# Estimates from a network trained on simulations (not first-principles results)

Crystal; Theory; Remark; Result
Cd0.375Hg0.625S–In0.875Al0.125As0.1875P0.8125 heterointerface on InP(001); ML-HSE06 + spin-orbit coupling; this method failed a lab check; VBO (Hg0.625Cd0.375S relative to In0.875Al0.125As0.1875P0.8125) -0.4 eV
In0.75Ga0.25As0.8125Sb0.1875–In0.5Al0.4375Ga0.0625As0.4375Sb0.5625 heterointerface on InAs(001); ML-HSE06 + spin-orbit coupling; this method failed a lab check; VBO (In0.75Ga0.25As0.8125Sb0.1875 relative to In0.5Al0.4375Ga0.0625As0.4375Sb0.5625) 0.0 eV
ZnSe0.625S0.375–Ge heterointerface on Si0.75Ge0.25(001); ML-HSE06 + spin-orbit coupling; this method failed a lab check; VBO (ZnS0.375Se0.625 relative to Ge) -1.7 eV
InAs0.75P0.25/InP0.625Sb0.375 on InP(001); ML-HSE06 + spin-orbit coupling; this method failed a lab check; VBO (InAs0.75P0.25 relative to InP0.625Sb0.375) -0.4 eV
Ga0.1875Al0.8125P–GaP0.5625As0.4375 heterointerface on GaAs(001); ML-HSE06 + spin-orbit coupling; this method failed a lab check; VBO (Al0.8125Ga0.1875P relative to GaAs0.4375P0.5625) -0.6 eV
ZnS0.125Te0.875/In0.375Al0.5625Ga0.0625As on InP(001); ML-HSE06 + spin-orbit coupling; this method failed a lab check; VBO (ZnS0.125Te0.875 relative to In0.375Al0.5625Ga0.0625As) 0.2 eV
Ga0.5In0.5As–Ga0.625In0.375As heterointerface on Al0.5Ga0.5As(001); ML-HSE06 + spin-orbit coupling; this method failed a lab check; VBO (In0.5Ga0.5As relative to In0.375Ga0.625As) 0.0 eV
GaP0.5625As0.4375–Ga0.875In0.125P heterointerface on Al0.25Ga0.75P(110); ML-HSE06 + spin-orbit coupling; this method failed a lab check; VBO (GaAs0.4375P0.5625 relative to In0.125Ga0.875P) 0.3 eV
Ga0.1875Al0.8125P–AlP0.6875As0.3125 heterointerface on GaAs0.25P0.75(001); ML-HSE06 + spin-orbit coupling; this method failed a lab check; VBO (Al0.8125Ga0.1875P relative to AlAs0.3125P0.6875) -0.1 eV
In0.3125Al0.6875P0.875Sb0.125–Ga0.125In0.875As heterointerface on InSb(110); ML-HSE06 + spin-orbit coupling; this method failed a lab check; VBO (In0.3125Al0.6875P0.875Sb0.125 relative to In0.875Ga0.125As) 0.0 eV
Ga0.1875In0.8125P–Zn0.5Hg0.5Se heterointerface on InP(001); ML-HSE06 + spin-orbit coupling; this method failed a lab check; VBO (In0.8125Ga0.1875P relative to Hg0.5Zn0.5Se) 0.1 eV
Al0.125Ga0.875As0.4375Sb0.5625–Al0.75In0.25As heterointerface on In0.875Al0.125P(001); ML-HSE06 + spin-orbit coupling; this method failed a lab check; VBO (Al0.125Ga0.875As0.4375Sb0.5625 relative to In0.25Al0.75As) 0.8 eV
In0.0625Al0.9375As0.0625P0.9375–In0.125Al0.875As0.8125P0.1875 heterointerface on InAs(110); ML-HSE06 + spin-orbit coupling; this method failed a lab check; VBO (In0.0625Al0.9375As0.0625P0.9375 relative to In0.125Al0.875As0.8125P0.1875) -0.2 eV
Sn0.03125Si0.96875–Ga0.0625Al0.9375As heterointerface on GaAs(001); ML-HSE06 + spin-orbit coupling; this method failed a lab check; VBO (Si0.96875Sn0.03125 relative to Al0.9375Ga0.0625As) 0.5 eV
AlP–Ge0.25Si0.75 heterointerface on Ge(110); ML-HSE06 + spin-orbit coupling; this method failed a lab check; VBO (AlP relative to Si0.75Ge0.25) -1.0 eV
GaP0.8125As0.1875–Al0.1875Ga0.8125As0.625P0.375 heterointerface on AlP(110); ML-HSE06 + spin-orbit coupling; this method failed a lab check; VBO (GaAs0.1875P0.8125 relative to Al0.1875Ga0.8125As0.625P0.375) -0.2 eV
In0.1875Al0.125Ga0.6875As–In0.1875Ga0.8125As0.3125P0.6875 heterointerface on Ge(110); ML-HSE06 + spin-orbit coupling; this method failed a lab check; VBO (In0.1875Al0.125Ga0.6875As relative to In0.1875Ga0.8125As0.3125P0.6875) 0.3 eV
In0.125Al0.1875Ga0.6875As–CdTe0.125S0.875 heterointerface on InP0.9375Sb0.0625(110); ML-HSE06 + spin-orbit coupling; this method failed a lab check; VBO (In0.125Al0.1875Ga0.6875As relative to CdS0.875Te0.125) 1.0 eV
GaSb0.625P0.375–In0.1875Ga0.8125As0.5625Sb0.4375 heterointerface on GaSb(110); ML-HSE06 + spin-orbit coupling; this method failed a lab check; VBO (GaP0.375Sb0.625 relative to In0.1875Ga0.8125As0.5625Sb0.4375) 0.1 eV
Mg0.375Hg0.625S–AlAs heterointerface on Hg0.5625Zn0.4375S0.5Se0.5(110); ML-HSE06 + spin-orbit coupling; this method failed a lab check; VBO (Hg0.625Mg0.375S relative to AlAs) -0.8 eV
CdSe0.8125S0.1875–MgSe heterointerface on GaSb(001); ML-HSE06 + spin-orbit coupling; this method failed a lab check; VBO (CdS0.1875Se0.8125 relative to MgSe) 0.6 eV
GaSb0.625As0.375–Al0.75In0.25Sb heterointerface on GaSb(001); ML-HSE06 + spin-orbit coupling; this method failed a lab check; VBO (GaAs0.375Sb0.625 relative to In0.25Al0.75Sb) 0.2 eV
InAs–In0.25Al0.75As0.125Sb0.875 heterointerface on GaSb(110); ML-HSE06 + spin-orbit coupling; this method failed a lab check; VBO (InAs relative to In0.25Al0.75As0.125Sb0.875) -0.3 eV
InAs0.75P0.25/In0.875Al0.125As0.875P0.125 on GaAs0.5625P0.4375(001); ML-HSE06 + spin-orbit coupling; this method failed a lab check; VBO (InAs0.75P0.25 relative to In0.875Al0.125As0.875P0.125) 0.0 eV
InAs–Al0.5In0.5P heterointerface on GaAs(001); ML-HSE06 + spin-orbit coupling; this method failed a lab check; VBO (InAs relative to In0.5Al0.5P) 1.1 eV
Al0.375Ga0.625As0.8125P0.1875/Hg0.3125Zn0.6875Se on GaAs(001); ML-HSE06 + spin-orbit coupling; this method failed a lab check; VBO (Al0.375Ga0.625As0.8125P0.1875 relative to Hg0.3125Zn0.6875Se) 0.3 eV
Ga0.5Al0.5As–In0.25Ga0.75As0.5P0.5 heterointerface on InP(001); ML-HSE06 + spin-orbit coupling; this method failed a lab check; VBO (Al0.5Ga0.5As relative to In0.25Ga0.75As0.5P0.5) -0.1 eV
In0.3125Ga0.6875As0.75Sb0.25–Al0.375Ga0.625As0.5625Sb0.4375 heterointerface on GaAs(001); ML-HSE06 + spin-orbit coupling; this method failed a lab check; VBO (In0.3125Ga0.6875As0.75Sb0.25 relative to Al0.375Ga0.625As0.5625Sb0.4375) 0.1 eV
InAs–In0.125Ga0.875As0.75Sb0.25 heterointerface on GaAs0.8125P0.1875(001); ML-HSE06 + spin-orbit coupling; this method failed a lab check; VBO (InAs relative to In0.125Ga0.875As0.75Sb0.25) -0.1 eV
GaP–Al0.625Ga0.375As0.125Sb0.875 heterointerface on InAs(110); ML-HSE06 + spin-orbit coupling; this method failed a lab check; VBO (GaP relative to Al0.625Ga0.375As0.125Sb0.875) -0.2 eV
Ga0.5625In0.4375As–GaP0.5As0.5 heterointerface on GaAs(110); ML-HSE06 + spin-orbit coupling; this method failed a lab check; VBO (In0.4375Ga0.5625As relative to GaAs0.5P0.5) 0.4 eV
Ge0.0625Si0.9375–Si0.21875Ge0.6875Sn0.09375 heterointerface on Si0.03125Ge0.96875(001); ML-HSE06 + spin-orbit coupling; this method failed a lab check; VBO (Si0.9375Ge0.0625 relative to Si0.21875Ge0.6875Sn0.09375) -0.5 eV